Machine-learning estimates, not calculations

{"compound": "4H-SiC", "space_group": "P63mc", "system": "complex of In replacing a Si atom and the Si vacancy", "method": "ML-estimated HSE06", "pair binding energy at total charge -1 [eV]": 0.16}
{"compound": "anatase (TiO2)", "system": "one Ge atom in place of a host Ti atom and a single Al atom replacing Ti on neighbouring sites", "method": "ML-estimated HSE06", "charge-neutral pair binding energy [eV]": 0.12}
{"compound": "Hf0.5Zr0.5O2 in hafnia's polar orthorhombic form, with Hf and Zr in alternate (001) planes", "system": "complex of substitutional Ca on the Hf site and the Co_i defect at nearest-neighbour separation", "method": "surrogate HSE06", "binding energy associated with Ca_Hf(-2) + Co_i(0) → Ca_Hf–Co_i(-2) [eV]": 0.34}
{"compound": "2H-WS2", "system": "N on S's site next to Sn on W's site", "method": "ML-HSE06", "complex binding energy, N_S(-1) + Sn_W(-1) → N_S–Sn_W(-2) [eV]": -0.27}
{"compound": "α-Al2O3", "system": "C on Al's site next to S on O's site", "method": "surrogate HSE06", "binding energy for all-neutral constituents [eV]": 1.99}
{"compound": "alpha-quartz GeO2", "system": "N occupying one O site next to one Mg atom in place of a host Ge atom", "method": "ML-predicted HSE06", "binding energy of the complex formed via Mg_Ge(-1) + N_O(0) → Mg_Ge–N_O(-1) [eV]": 1.08}
{"compound": "bixbyite Y2O3", "system": "single Zn atom replacing Y and a single Zn atom replacing Y side by side", "method": "ML-HSE06", "binding energy at E_F = the conduction band's bottom [eV]": -0.92}
{"compound": "wurtzite GaN", "space_group": "P63mc", "system": "Co at an interstitial site next to Ge substituting for Ga", "method": "surrogate HSE06", "neutral complex dissociation energy [eV]": -0.36}
{"compound": "hexagonal La2O3", "system": "Al atom occupying a La site paired with As in place of one La atom", "method": "ML-HSE06", "pair binding energy (Al_La(0) + As_La(-4) → Al_La–As_La(-4)) [eV]": 0.42}
{"compound": "cubic diamond (C)", "system": "one Cl atom in place of a host C atom in the first coordination shell of an empty C lattice site", "method": "surrogate HSE06", "energy lowering upon pairing, Cl_C(-1) + v_C(-1) → Cl_C–v_C(-2) [eV]": 8.16}
{"compound": "zinc-blende SiGe", "space_group": "F-43m", "system": "first-neighbour pair formed by substitutional B on the Ge site and one P atom in place of a host Ge atom, an ordered alloy", "method": "ML-HSE06", "association energy for B_Ge(-1) + P_Ge(+1) → B_Ge–P_Ge(0) [eV]": 0.2}
{"compound": "monoclinic HfO2", "system": "complex of arsenic in place of one oxygen atom and magnesium replacing a hafnium atom", "method": "estimated HSE06", "binding energy with the Fermi level at the conduction band's bottom [eV]": -0.19}
{"compound": "crystalline InGaZnO4, with Ga and Zn ordered in rows", "system": "first-neighbour pair formed by Ga on the Zn sublattice and the B_Ga substitutional defect", "method": "ML-predicted HSE06", "charge-conserving binding energy for B_Ga(0) + Ga_Zn(+1) → B_Ga–Ga_Zn(+1) [eV]": 0.14}
{"compound": "bulk 2H-MoS2", "system": "Ta on the Mo site beside Mg in place of one Mo atom", "method": "estimated HSE06", "binding energy (positive if they attract) (Mg_Mo(0) + Ta_Mo(-1) → Mg_Mo–Ta_Mo(-1)) [eV]": 0.25}
{"compound": "wurtzite AlN", "system": "As on N's site next to Y on Al's site", "method": "estimated HSE06", "pair binding energy at total charge +3 [eV]": 0.81}
{"compound": "ZB GaAs", "system": "one Cl atom in an interstitial position immediately neighbouring one Si atom in place of a host Ga atom", "method": "ML-HSE06", "stabilization energy of the pair in Si_Ga(+1) + Cl_i(+1) → Si_Ga–Cl_i(+2) [eV]": -0.08}
{"compound": "hafnon, HfSiO4", "system": "C substituting for O paired with a S atom occupying an O site", "method": "estimated HSE06", "binding energy (positive if they attract) (C_O(+2) + S_O(0) → C_O–S_O(+2)) [eV]": 1.96}
{"compound": "zircon, ZrSiO4", "system": "nearest-neighbour configuration of an interstitial F atom and one As atom in place of a host O atom", "method": "ML-estimated HSE06", "energy lowering upon pairing, As_O(+5) + F_i(0) → As_O–F_i(+5) [eV]": 2.7}
{"compound": "Si2N2O", "space_group": "Cmc21", "system": "Al_Si-Ba_Si complex", "method": "ML-estimated HSE06", "charge-conserving binding energy for Al_Si(-1) + Ba_Si(0) → Al_Si–Ba_Si(-1) [eV]": 0.6}
{"compound": "c-Si", "system": "complex of Lu occupying one Si site and one Mg atom in place of a host Si atom at nearest-neighbour separation", "method": "surrogate HSE06", "binding energy (positive if they attract) (Lu_Si(0) + Mg_Si(0) → Lu_Si–Mg_Si(0)) [eV]": 1.9}
{"compound": "CdTe (cadmium telluride)", "system": "vanadium interstitial defect complexed with chlorine at the tellurium position", "method": "ML-predicted HSE06", "association energy (Cl_Te⁺ + vanadium_i⁰ → (Cl_Te–vanadium_i)⁺, positive means attraction) [eV]": 0.39}
{"compound": "rhombohedral LaAlO3", "system": "complex of the Mn_Al substitutional defect and a single Ca atom replacing La at nearest-neighbour separation", "method": "ML-HSE06", "binding energy (positive if they attract) (Fermi level at the conduction band's bottom) [eV]": -0.18}
{"compound": "zinc-blende GaP", "system": "O replacing a P atom paired with substitutional Zr on the Ga sublattice", "method": "surrogate HSE06", "binding energy (positive if they attract) (O_P(-1) + Zr_Ga(+1) → O_P–Zr_Ga(0)) [eV]": 1.43}
{"compound": "ZnTe", "space_group": "F-43m", "system": "P substituting for Te next to a Si_Zn substitution", "method": "ML-HSE06", "binding energy associated with P_Te(-1) + Si_Zn(0) → P_Te–Si_Zn(-1) [eV]": 0.4}
{"compound": "B1 MgO", "system": "Be on Mg's site next to Ga on O's site", "method": "ML-estimated HSE06", "pair binding energy at total charge 0 [eV]": 1.71}
{"compound": "ZB InP", "system": "Ca atom occupying an In site paired with Cd in place of one In atom", "method": "ML-predicted HSE06", "binding energy with pair and constituents neutral [eV]": 0.1}
{"compound": "cubic In2O3", "system": "Fe on the In sublattice directly beside Ge occupying one In site", "method": "surrogate HSE06", "pair binding energy at total charge +1 [eV]": 0.02}
{"compound": "CuAu-type InGaAs2", "system": "1NN complex of Lu at a site normally held by Ga with substitutional Mo on the Ga site, an ordered alloy", "method": "ML-estimated HSE06", "pair binding energy at total charge +1 [eV]": 0.04}
{"compound": "bulk 2H-WSe2", "system": "Cu on W's site next to La on W's site", "method": "estimated HSE06", "binding energy (attraction positive) for Cu_W(0) + La_W(0) → Cu_W–La_W(0) [eV]": 1.28}
{"compound": "α-quartz SiO2", "system": "nearest-neighbor pair of a Li_i interstitial and a Cr atom at an interstitial site", "method": "ML-predicted HSE06", "energy lowering upon pairing, Cr_i(+2) + Li_i(+1) → Cr_i–Li_i(+3) [eV]": -1.65}
{"compound": "bixbyite Sc2O3", "system": "nearest-neighbor pair of a chlorine atom at an interstitial site and a N_O substitution", "method": "estimated HSE06", "binding energy with the Fermi level at mid-gap [eV]": 1.25}
{"compound": "monoclinic ZrO2", "space_group": "P21/c", "system": "nearest-neighbor pair of silicon on the zirconium site and manganese in place of one zirconium atom", "method": "ML-predicted HSE06", "pair binding energy at total charge -3 [eV]": 0.18}